formula, space group, system, functional, γ_surf [J/m²]
La3ScGe4Se4, "R3, rhombohedral", (12-32) facet, ML-DFT-r2SCAN, 0.61
Ti3Al7, "R-3m, rhombohedral", (02-21) facet, ML-DFT-r2SCAN, 1.49
BaCdGa4O8, Imm2, (101) surface, ML-DFT-r2SCAN, 1.21
Mg4Rh3Ni, "I4/mmm, tetragonal", (101) facet, ML-DFT-r2SCAN, 1.80
SrZnSn3, "Cmcm, orthorhombic", (110) facet, ML-DFT-PBEsol, 0.53
SbTe2, "C2/m, monoclinic", (201) facet, ML-r2SCAN+rVV10, 0.27
HfRh3B, Pm-3m, (111) surface, ML-r2SCAN+rVV10, 2.54
GdGa3, "P6_3/mmc, hexagonal", (20-21) facet, ML-DFT-r2SCAN, 1.08
V4Mo3, "I4/mmm, tetragonal", (107) facet, ML-DFT-r2SCAN, 2.96
SnHPO4, "P2_1/c, monoclinic", (10-2) facet, ML-r2SCAN+rVV10, 0.32
Tm2Pt, "Pnma, orthorhombic", (001) facet, ML-DFT-r2SCAN, 1.20
TlPb2InS4, "Cmmm, orthorhombic", (100) facet, ML-DFT-r2SCAN, 0.21
Ca3AsN, "P6_3/mmc, hexagonal", (11-20) facet, ML-DFT-r2SCAN, 0.90
RbVF6, "Fm-3m, cubic", (111) facet, ML-DFT-r2SCAN, 0.06
V3MnRh4, Cmmm, (201) surface, ML-DFT-r2SCAN, 2.31
Sr2Zr7O16, "R-3, rhombohedral", (0001) facet, ML-DFT-r2SCAN, 1.08